# Values estimated by a neural network (not simulated directly)

Ruddlesden-Popper Sr3Mn2O7 by ML-r2SCAN+U and PBEsol+U -> electronic polarizability αe 22.9 Å³ per formula unit
La2MgCu3Sb3Ir5 [Fdd2] by ML-r2SCAN -> volume-normalised absorption cross-section of a small spherical particle in water over 400–700 nm 14.6 μm²/μm³